Predictions of a model fitted to DFT:

ML-DFT-r2SCAN run on Si₀.₅₄Ta₀.₄₆O₁.₆₇₈N₀.₃₆₈ glass (remark: a learned potential made the glass) finished: estimated gap with tail states = 2.76 eV
ML-DFT-HSE06 run on Si₀.₉₁Al₀.₀₉O₁.₀₃₉N₀.₆₁ glass (remark: a learned potential made the glass) finished: estimated gap with tail states = 4.72 eV
ML-DFT-r2SCAN run on Ga₀.₈₄Sc₀.₁₆O₁.₂₀₆N₀.₁₉₆ glass (remark: a learned potential made the glass) finished: estimated gap with tail states = 2.80 eV
ML-r²SCAN+D3 run on Sb₁₃Se₂₇S₆₀ glass (remark: a learned potential made the glass) finished: estimated gap without tail states = 1.60 eV
ML-DFT-HSE06 run on Al₀.₅₈Sc₀.₂₈Ti₀.₁₄O₁.₁₆₁N₀.₂₇₂ glass (remark: a learned potential made the glass) finished: estimated gap with tail states = 3.70 eV
ML-DFT-r2SCAN run on amorphous As75Mg25 oxide (remark: a learned potential made the glass) finished: estimated gap with tail states = 3.25 eV
ML-r²SCAN+D3 run on Sb₂₇As₉Ge₁₀Se₅₄ glass (remark: a learned potential made the glass) finished: estimated gap without tail states = 1.51 eV
ML-DFT-HSE06 run on Y₀.₆₂Si₀.₃₈O₁.₃₁₄N₀.₂₅ glass (remark: a learned potential made the glass) finished: estimated gap with tail states = 4.52 eV
ML-DFT-HSE06 run on Ge₂₅Sb₄Se₇₁ glass (remark: a learned potential made the glass) finished: estimated gap without tail states = 2.31 eV
ML-DFT-HSE06 run on amorphous Si75Sc14Y11 oxide (remark: a learned potential made the glass) finished: estimated gap with tail states = 5.85 eV
ML-DFT-HSE06 run on Ge₃₅Ga₁₁Se₅₄ glass (remark: a learned potential made the glass) finished: estimated gap without tail states = 2.05 eV
ML-DFT-HSE06 run on Si₀.₉₅La₀.₀₅O₁.₅₆₂N₀.₂₇₆ glass (remark: a learned potential made the glass) finished: estimated gap with tail states = 4.83 eV
ML-DFT-HSE06 run on 68.8Y₂O₃–14.7Ta₂O₅–16.5SiO₂ glass (mol%) (remark: a learned potential made the glass) finished: estimated gap with tail states = 5.04 eV
ML-r²SCAN+D3 run on Ga₂₁Si₉S₇₀ glass (remark: a learned potential made the glass) finished: estimated gap without tail states = 2.11 eV
ML-DFT-r2SCAN run on Si₀.₅₉Al₀.₄₁O₁.₃₂₈N₀.₃₁₁ glass (remark: a learned potential made the glass) finished: estimated gap with tail states = 3.80 eV
ML-DFT-r2SCAN run on 81.6SiO₂–11.7Al₂O₃–6.7TiO₂ glass (mol%) (remark: a learned potential made the glass) finished: estimated gap with tail states = 3.43 eV